Estimates, from a fitted model

Columns: ML-estimated bulk modulus [GPa]; ML-estimated coefficient of thermal conductivity [W m⁻¹ K⁻¹]; ML-estimated Debye temperature θ_D [K]
CaY2Cu2O6: 120 3.42 453
Cr₆GdSi₆: 140 4.79 609
Mn₄YP₁₂: 130 6.8 666
Ru₂Si (P6₃/mmc): 250 14.0 428
AgS2 (Pa-3): 63 10.9 240
Si₀.₁Sn₀.₉: 52 27.3 207
Se₅As₃: 18 1.37 179
BaSe₀.₂S₀.₈O₄: 55 1.91 297
Cs0.997Na0.003AlSiO4: 48 2.18 386
La₂Ge: 50 3.45 211
Fe₆ZrSi₄: 190 5.7 528
Fe₀.₉₃₃₆Cu₀.₀₀₉₄O: 160 6.2 452
PdCoMnNi (P6₃/mmc): 150 55 354
Pd₂SmSi₂: 140 30.1 334
FeCsH₄S₂I₃: 14 0.92 146
CdOSc₃: 110 19.1 445